Estimates, from a fitted model

For each compound: ML-estimated band gap energy [electron volts]; ML-estimated atomic volume [Å³]; ML-estimated volume modulus [gigapascals]; ML-estimated melting point [kelvin]
CsHgSb, 0.48 39.1 20.0 748
K3SbO4, 3.66 18.04 42.3 1358
Tb3InCoS7 (P63), 1.43 21.1 67 1586
HoFe0.52Cr0.48O3 (Pnma, No. 62), 1.95 11.16 186 2176
Yb3TlCd3Se8, 1.69 26.5 46.5 1405
RbMn2BCl2O3, 4.93 19.87 31.2 1122
SrCaS2O6, 5.69 14.26 52 1176
KSc10S16, 2.02 21.5 67 1783